# Surrogate-model predictions

MgNiSb (F-43m), magnesium–antimony anti-site defect pair, charge: 0 / ML-r²SCAN / antisite pair formation energy (nearby sites) 2.09 eV
K₃Zn₂C₄ (C2/m), carbon–zinc anti-site defect pair, charge: 0 / ML-r2SCAN+rVV10 / antisite pair formation energy (nearby sites) 3.02 eV
CaGeO₃ (R-3), calcium–germanium anti-site defect pair, charge: 0 / ML-r2SCAN+U / antisite pair formation energy (nearby sites) 3.54 eV
Sc₂NiTiO₆ (P2₁/c), nickel–titanium anti-site defect pair, charge: 0 / ML-r2SCAN+U / antisite pair formation energy (nearby sites) 0.50 eV
ZnSb₂Se₄ (C2/m), zinc–antimony anti-site defect pair, charge: 0 / ML-r2SCAN+rVV10 / antisite pair formation energy (nearby sites) 0.91 eV
Zr₃Ti₄Pb₃O₆ (P6₃/mcm), titanium–zirconium anti-site defect pair, charge: 0 / ML-r²SCAN / antisite pair formation energy (nearby sites) 0.50 eV
La3Co (Pnma), La and Co on each other's sites, charge: 0 / ML-r²SCAN / antisite pair formation energy (nearby sites) 2.77 eV
LaPt₅ (P6/mmm), lanthanum–platinum anti-site defect pair, charge: 0 / ML-r²SCAN / antisite pair formation energy (nearby sites) 5.07 eV
CaZrN₂ (Pmmn), calcium–zirconium anti-site defect pair, charge: 0 / ML-r²SCAN / antisite pair formation energy (nearby sites) 1.27 eV
Rb₂InGe₄As₇ (Cm), germanium–rubidium anti-site defect pair, charge: 0 / ML-r2SCAN+rVV10 / antisite pair formation energy (nearby sites) 2.47 eV
Cr₄AlSi₆ (Cmmm), aluminum–chromium anti-site defect pair, charge: 0 / ML-r²SCAN / antisite pair formation energy (nearby sites) 2.04 eV
Ba₂GeO₄ (Pnma), barium–germanium anti-site defect pair, charge: 0 / ML-r²SCAN / antisite pair formation energy (nearby sites) 6.79 eV
CuMn2Se4 (Fd-3m), Cu and Mn on each other's sites, charge: 0 / ML-r²SCAN / antisite pair formation energy (nearby sites) 0.87 eV
Au₂ZrSn (P6₃/mmc), gold–tin anti-site defect pair, charge: 0 / ML-r²SCAN / antisite pair formation energy (nearby sites) 1.24 eV
Te₃Ag₃Ga₈ (Immm), silver–gallium anti-site defect pair, charge: 0 / ML-r²SCAN / antisite pair formation energy (nearby sites) 0.03 eV
CaCdTi₂O₆ (I4mm), calcium–cadmium anti-site defect pair, charge: 0 / ML-r²SCAN / antisite pair formation energy (nearby sites) 0.06 eV